Surrogate-model predictions

{"formula": "C", "sg": "Fd-3m", "case": "Mg on C's site next to interstitial Cu", "xc": "surrogate HSE06", "remark": "shallow levels aren't counted", "location of ε(0/-1) above the valence band edge [eV]": 2.34}
{"formula": "θ-Al2O3", "case": "nearest-neighbour configuration of Na occupying one Al site and Ga substituting for Al", "xc": "ML-estimated HSE06", "remark": "shallow levels aren't counted", "+1/0 thermodynamic level (from VBM) [eV]": 0.41}
{"formula": "wurtzite ZnO", "case": "indium substituting for zinc next to a Cu_i interstitial", "xc": "estimated HSE06", "remark": "shallow levels aren't counted", "+3/+2 charge-state transition energy above the VBM [eV]": 0.32}
{"formula": "crystalline InGaZnO4, with Ga and Zn ordered in rows", "case": "Zr_In-V_O pair", "xc": "ML-estimated HSE06", "remark": "shallow levels aren't counted", "transition level above valence band (+3/+1) [eV]": 2.42}
{"formula": "m-HfO2", "case": "N_O-Co_i pair", "xc": "ML-estimated HSE06", "remark": "shallow levels aren't counted", "+7/+6 ionization level above the VBM [eV]": 0.44}
{"formula": "zinc-blende SiGe", "sg": "F-43m", "case": "C_Si-Cd_Si complex, an ordered alloy", "xc": "ML-estimated HSE06", "remark": "shallow levels aren't counted", "0/-1 thermodynamic level (from VBM) [eV]": 0.2}
{"formula": "alpha-SnO", "sg": "P4/nmm", "case": "substitutional germanium on the tin sublattice beside gallium in place of one tin atom", "xc": "ML-predicted HSE06", "remark": "shallow levels aren't counted", "0/-1 charge-state transition energy above the VBM [eV]": 0.25}
{"formula": "Si-I", "case": "interstitial Li next to interstitial N", "xc": "ML-HSE06", "remark": "shallow levels aren't counted", "+1/0 thermodynamic level (from VBM) [eV]": 0.17}
{"formula": "rock-salt MgO", "case": "1NN complex of Sn occupying one Mg site with one Sc atom in place of a host Mg atom", "xc": "surrogate HSE06", "remark": "shallow levels aren't counted", "thermodynamic charge transition level (+1/0) from the valence band [eV]": 5.88}
{"formula": "cubic Sc2O3", "sg": "Ia-3", "case": "carbon on the scandium site next to an extra, interstitial hydrogen atom", "xc": "ML-HSE06", "remark": "shallow levels aren't counted", "transition level above valence band (+2/0) [eV]": 2.92}
{"formula": "h-BN", "sg": "P63/mmc", "case": "Ga_B-N_B complex", "xc": "ML-estimated HSE06", "remark": "shallow levels aren't counted", "transition level above valence band (-1/-2) [eV]": 4.94}
{"formula": "monoclinic ZrO2", "case": "Be on Zr's site next to W on Zr's site", "xc": "ML-HSE06", "remark": "shallow levels aren't counted", "0/-1 charge-state transition energy above the VBM [eV]": 3.47}
{"formula": "β-Si3N4", "case": "Mn_i defect as a nearest neighbour of C on the Si sublattice", "xc": "ML-estimated HSE06", "remark": "shallow levels aren't counted", "+3/+2 charge-state transition energy above the VBM [eV]": 0.11}
{"formula": "bixbyite Y2O3", "case": "Ni_i defect in the first coordination shell of the Fe-on-Y substitution", "xc": "ML-HSE06", "remark": "shallow levels aren't counted", "ε(+2/+1) above the valence band maximum [eV]": 1.77}
{"formula": "CaF2", "sg": "Fm-3m", "case": "B on the Ca sublattice as a nearest neighbour of Hf occupying one Ca site", "xc": "estimated HSE06", "remark": "shallow levels aren't counted", "transition level above valence band (0/-1) [eV]": 8.15}
{"formula": "4H-SiC", "case": "nearest-neighbor pair of a Ti_Si substitution and a Be_C substitution", "xc": "ML-HSE06", "remark": "shallow levels aren't counted", "(0/-1) level measured from the valence band maximum [eV]": 1.05}
{"formula": "α-quartz SiO2", "case": "P on O's site next to interstitial Na", "xc": "ML-HSE06", "remark": "shallow levels aren't counted", "location of ε(+1/0) above the valence band edge [eV]": 2.96}
{"formula": "rutile TiO2", "case": "Li on Ti's site next to interstitial H", "xc": "estimated HSE06", "remark": "shallow levels aren't counted", "transition level above valence band (0/-2) [eV]": 0.82}
{"formula": "zinc-blende AlAs", "sg": "F-43m", "case": "interstitial Cu next to interstitial Li", "xc": "surrogate HSE06", "remark": "shallow levels aren't counted", "transition level for +2/0 relative to the VBM [eV]": 1.48}
{"formula": "ZrSiO4", "sg": "I41/amd", "case": "Nb on Zr's site next to Ti on Si's site", "xc": "ML-HSE06", "remark": "shallow levels aren't counted", "position of the -1/-2 level above the VBM [eV]": 5.9}
{"formula": "cubic BAs", "sg": "F-43m", "case": "Sn on B's site next to interstitial vanadium (V, which isn't a vacancy)", "xc": "ML-estimated HSE06", "remark": "shallow levels aren't counted", "transition level ε(2+/+) measured from the VBM [eV]": 0.89}
{"formula": "rhombohedral LaAlO3", "sg": "R-3c", "case": "Hf on Al's site next to Nb on Al's site", "xc": "ML-predicted HSE06", "remark": "shallow levels aren't counted", "transition level above valence band (+2/+1) [eV]": 4.18}
{"formula": "zinc-blende ZnSe", "sg": "F-43m", "case": "nearest-neighbor pair of an extra, interstitial F atom and Zr substituting for Zn", "xc": "ML-estimated HSE06", "remark": "shallow levels aren't counted", "transition level above valence band (+1/0) [eV]": 2.21}
{"formula": "2H-WSe2", "sg": "P63/mmc", "case": "complex of Li replacing a W atom and Zr at a W site", "xc": "ML-HSE06", "remark": "shallow levels aren't counted", "(0/-1) level measured from the valence band maximum [eV]": 0.17}